Estimates, from a fitted model

For each compound: ML-estimated enthalpy of formation [eV/atom]; ML-estimated volume modulus [GPa]
Cl6Mo (R-3) -0.87 11.6
Br2O -0.01 11.0
Pd3Y5 -0.74 71
GdAgF4 -3.27 83
Ta3NdBa6S6O33 -2.64 60
Co2F5 (C2/c) -2.17 43.9
In4VLiO9 -2.05 135
Al3Cs2 -0.10 21.5
BrH4AlS2O8 (P321) -1.57 26.8
In5Ce -0.36 58
Ag3SbS3.95O0.05 -0.18 39.7
BaO6 -0.81 24.4
ScO -3.18 173
Ni0.7Ti0.3H1.5 -0.17 141
CuAs -0.02 82
MgGeAlClO4 -2.65 87
Y0.33Lu0.67Si2 -0.57 97
Li1.9In0.1BeF4 -3.30 40.4
NbNaSiO5 -2.88 88
Sn3Zr2Sr5F30 -3.62 46.7
P4Ir3 -0.73 238
La0.12Ce1.88C2.949 (I-43d) -0.38 104
Nd3Y5O12 -3.86 145
Pd2Lu -0.87 142
WSr2S5 -1.49 39.6
GeTe3 -0.09 24.5
AgCa3 -0.18 24.4
Ir2Se3 -0.37 133
Ni2S3O8 -1.32 48.2
Zn2Ge2Rh2O9 -1.60 175
In2Al3Gd3O12 (Ia-3d) -3.22 166
AuI3 -0.06 13.0